Estimated by a model fitted to DFT

Within ML-estimated HSE06, Mg_i(0) in Al2O3 (θ-phase) is found to have an energy barrier for diffusion (excluding formation) of 0.76 eV.